{"compound": "Hg₄In₅Te", "space_group": "C2/m", "system": "neutral vacant Hg site, Hg-rich", "method": "ML-DFT (PBEsol)", "defect formation energy [eV]": 0.39}